Estimates for ideal, clean interfaces

Formula  Theory  Work of separation per unit area [J/m2]
Pm-3m LiTl(111) on P-3m1 Ta2C(0001)  estimated r²SCAN+rVV10  2.56